non-crystalline WO3-La2O3-Y2O3-Al2O3 (15.9 mol% La2O3, 8.3 mol% Y2O3 and 3.2 mol% Al2O3, balance WO3) by ML-r2SCAN+rVV10 (remark: a learned potential made the glass) -> formation energy -2.8 eV/atom
non-crystalline ZnO-WO3-In2O3 (18.4 mol% WO3 and 8.1 mol% In2O3, balance ZnO) by ML-r2SCAN+rVV10 (remark: a learned potential made the glass) -> formation energy -1.8 eV/atom
non-crystalline Y2O3-ZnO (34.2 mol% Y2O3, balance ZnO) by ML-r2SCAN+rVV10 (remark: a learned potential made the glass) -> formation energy -2.8 eV/atom
non-crystalline Hf0.9Y0.1OxNy (N/(N+O) = 0.23) by ML-r2SCAN+rVV10 (remark: a learned potential made the glass) -> formation energy -3.3 eV/atom